Predictions of a model fitted to DFT for known or invented materials:

When Ta6Au2C3 [I4/mcm] is calculated with ML-r²SCAN, the formation energy is -0.48 eV/atom.
When trigonal zirconium diselenide (0001) on a cubic zirconia(111) substrate is calculated with ML-r2SCAN+rVV10 with HSE06 band edges, the valence offset (film less substrate) is 1.61 eV.
When the neutral V_N defect in NaSi2N3 [P3_1] (at the N-rich extreme) is calculated with ML-r2SCANh, the formation energy is 5.23 eV.
When cubic hafnium nitride (100) on cubic lithium selenide (110) is calculated with ML-r2SCAN+rVV10 with HSE06 band edges (remark: this method failed a lab check), the electron barrier is 0.69 eV.
When amorphous Al17.1Si14.1La5.9O62.8 is calculated with ML-r²SCAN (remark: a learned potential made the glass), the predicted gap with tail states is 4.29 eV.
When La2CoSi2 [C2/m] is calculated with ML-r2SCAN, quasi-harmonic to first order, the mean linear thermal expansion at 300 K by r2SCAN is 10.9 10⁻⁶/K.
When the (001) surface of Pd3AgAu [C2/m] is calculated with ML-r²SCAN, the work function is 4.99 eV.
We ran ML-r2SCAN+rVV10 on a dilute Cr solute in C [P63/mmc] and found that its heat of solution from its element is 5.00 eV.
When the H_i defect in RuMo2Se4 [P-1] is calculated with ML-HSE (remark: further charges may be stable), the transition level above valence band (+1/0) is 0.87 eV.
When amorphous Zr21Te12.3O66.7 is calculated with ML-r2SCAN+rVV10 (remark: a learned potential made the glass), the density is 5.36 g/cm³.
When rubidium tetrahydroborate (RbBH4) [P4_2/nmc] is calculated with ML-r²SCAN, the hole mass is 3.7 m_e.
When Sr2Pd2Ge3 [Cmcm] is calculated with ML-r²SCAN, the plasma frequency is 2.97 eV.
When Sc3In on top of gallium arsenide (001) is calculated with ML-r2SCAN with HSE06 band edges (remark: this method failed a lab check), the electron barrier is 0.27 eV.
We ran ML-r2SCAN+rVV10 with HSE06 band edges on the O_Se defect in Sc4Se3S3 [Pmc2_1] (under the most favorable growth conditions for the defect) (remark: further charges may be stable) and found that its formation energy with Fermi level in mid gap is 1.05 eV.
We ran ML-HSE on La4N2Te3 [Pnma] and found that its electronic permittivity is 7.65.
We ran ML-r²SCAN on Y3CuSiTe7 [P6_3] (remark: without LO-TO splitting) and found that its highest zone-center phonon is 367 cm-1.